ML-r2SCAN gives Sr<sub>2</sub>MgZrS<sub>5</sub> (Cmc2<sub>1</sub>) a ΔE(VB1–VB2) of 0.02 eV.

ML-r2SCAN predicts that Si<sub>2</sub>CGe (I-42d) has a ΔE(VB1–VB2) of 0.02 eV.

ML-r2SCAN+rVV10 predicts that Na<sub>3</sub>KOCl<sub>2</sub> (Immm) has a ΔE(VB1–VB2) of 0.10 eV.

ML-r2SCAN+rVV10 gives C<sub>4</sub>H<sub>12</sub>O<sub>14</sub>As<sub>2</sub>Zn (P-1) a ΔE(VB1–VB2) of 0.03 eV.

ML-r2SCAN+rVV10 gives Zn<sub>2</sub>Sn<sub>2</sub>AsP<sub>3</sub> (C2) a ΔE(VB1–VB2) of 0.01 eV.

ML-r2SCAN+rVV10 predicts that Mg<sub>4</sub>ZnSe<sub>5</sub> (I-4) has a ΔE(VB1–VB2) of 0.00 eV.

ML-r2SCAN+rVV10 predicts that C<sub>20</sub>H<sub>36</sub>Zn<sub>6</sub>NiS<sub>2</sub> (P-1) has a ΔE(VB1–VB2) of 0.31 eV.

ML-r2SCAN gives CaAl<sub>2</sub>SnO<sub>6</sub> (C2/c) a ΔE(VB1–VB2) of 0.10 eV.